Machine-learning estimates (not calculations).

Task: estimate the ML-r2SCAN result for a (210) slab of CoHfP (Pnma).
Answer: surface energy 2.0 J/m^2

Task: estimate the ML-r2SCAN result for the (10-1) surface of K2NaBr4 (P21/c).
Answer: surface energy 0.2 J/m^2

Q: What does ML-r2SCAN+rVV10 give for a (031) slab of Sn4RhCoCa2 (Amm2)?
A: The surface energy is 1.0 J/m^2.

Task: estimate the ML-r2SCAN result for a (10-11) slab of NbInBO3N (P3).
Answer: surface energy 0.7 J/m^2

Task: estimate the ML-r2SCAN result for the (112) surface of Ca2Pd3As3 (Immm).
Answer: surface energy 0.8 J/m^2

Q: What does ML-r2SCAN give for a (201) slab of CuFeHf4 (Cmmm)?
A: The surface energy is 2.0 J/m^2.

Task: estimate the ML-r2SCAN result for a (010) slab of Zr2Sc2YH5 (C2/m).
Answer: surface energy 1.4 J/m^2

Q: What does ML-r2SCAN give for a (30-1) slab of CuYCaSe3 (P21/m)?
A: The surface energy is 0.5 J/m^2.

Q: What does ML-r2SCAN give for a (0001) slab of Lu4Rb3KO8 (R-3m)?
A: The surface energy is 0.7 J/m^2.

Task: estimate the ML-r2SCAN result for a (211) slab of Co7Y4Si6 (Im-3m).
Answer: surface energy 1.7 J/m^2

Task: estimate the ML-r2SCAN result for the (10-1) surface of K2CaLaAlTeO8 (Cm).
Answer: surface energy 0.9 J/m^2

Q: What does ML-r2SCAN give for the (210) surface of Na4Fe9Ni6N5 (P4132)?
A: The surface energy is 1.4 J/m^2.

Task: estimate the ML-r2SCAN result for a (112) slab of Ga5Pd2Zr (I4/mmm).
Answer: surface energy 1.1 J/m^2

Q: What does ML-PBEsol give for a (215) slab of InTi (P4/mmm)?
A: The surface energy is 1.5 J/m^2.

Q: What does ML-r2SCAN+rVV10 give for a (013) slab of TcOI2 (Immm)?
A: The surface energy is 0.2 J/m^2.

Task: estimate the ML-r2SCAN result for the (112) surface of TaNi3 (I4/mmm).
Answer: surface energy 2.6 J/m^2

Q: What does ML-r2SCAN give for a (010) slab of Bi3NaO4At2 (Amm2)?
A: The surface energy is 0.4 J/m^2.

Task: estimate the ML-r2SCAN result for a (11-20) slab of GaNb4ScSiC5 (R-3m).
Answer: surface energy 2.0 J/m^2

Task: estimate the ML-r2SCAN result for the (11-1) surface of PbCa16Cd7Te8Se16 (Pm).
Answer: surface energy 0.4 J/m^2

Q: What does ML-r2SCAN+rVV10 give for a (001) slab of WLaSbO6 (I4/mmm)?
A: The surface energy is 0.3 J/m^2.

Q: What does ML-r2SCAN give for the (011) surface of Ca5Lu4Ga10Fe3Ni3B2 (Pmmn)?
A: The surface energy is 1.3 J/m^2.

Task: estimate the ML-r2SCAN+rVV10 result for the (101) surface of SbPS3 (Pnma).
Answer: surface energy 0.2 J/m^2

Task: estimate the ML-r2SCAN result for a (051) slab of Ga5IrCr3 (Imm2).
Answer: surface energy 1.3 J/m^2

Q: What does ML-r2SCAN give for the (001) surface of Sc2Si (I4/mcm)?
A: The surface energy is 1.6 J/m^2.